RaAc₃Ru₄O₁₂ [Pm3̄m]
functional: ML-DFT (PBEsol)
resistivity ρ at 300 K: 44.9 μΩ-cm

Ho3Pd2Ge3 [Cmcm]
functional: ML-r2SCAN meta-GGA
resistivity ρ at 300 K: 52 μΩ-cm

GdPdGa [Pnma]
functional: ML-r2SCAN meta-GGA
resistivity ρ at 300 K: 52 μΩ-cm

LaHf6Mn4Te4S8 [R-3m]
functional: ML-DFT (PBEsol)
resistivity ρ at 300 K: 124 μΩ-cm